ML estimates for materials that may not exist.

ML-r2SCAN+rVV10 run on AlGaS (R3) finished: bulk modulus = 55 GPa
ML-DFT-r2SCAN run on Ba₃Ta₂PbO₁₄ (P-1) finished: electronic permittivity = 3.73
ML-HSE06+SOC run on In₀.₂₅Ga₀.₇₅As/Al₀.₁₂₅Ga₀.₈₇₅P, coherently strained to (110)-oriented GaAs₀.₃₇₅P₀.₆₂₅ (remark: this method failed a lab check) finished: electron barrier from the first layer into the second = 0.42 eV
ML-DFT-r2SCAN run on HfRh₂Sn (P4/mmm) finished: predicted band gap = 0.00 eV
ML-DFT-r2SCAN run on Mg₂PtCu₃ (0001) (R-3m) finished: surface energy = 1.48 J/m²
ML-GW (G0W0@r2SCAN) run on LiAlP2S6 (C2/c) finished: predicted band gap = 4.30 eV
ML-r2SCAN+rVV10 run on Sr₂NI(0001) [R-3m]/Zn₂SnO₄(010) [Imma] [spinel (110)] interface (remark: this method failed a lab check) finished: work of separation = 0.45 J/m²
ML-DFT-r2SCAN run on SrBaAuAl (Imm2) finished: bulk modulus = 24.4 GPa
ML-r2SCAN with HSE06 band edges run on Re on 3C-SiC(001) (remark: this method failed a lab check) finished: electron barrier = 0.55 eV
ML-DFT-r2SCAN run on Mo₃Ti/a-ZrO₂, interfacial oxygen 4.5 nm⁻² (remark: a learned potential made the glass) finished: unrelaxed work of separation = 3.42 J/m²
ML-r2SCAN+rVV10 run on Ca₂N/single-layer α-In₂Se₃ (octahedral In down) finished: unrelaxed work of separation = 2.81 J/m²
ML-r2SCAN with HSE06 band edges run on PdGe on GaN(000-1) (remark: this method failed a lab check) finished: electron barrier = 1.33 eV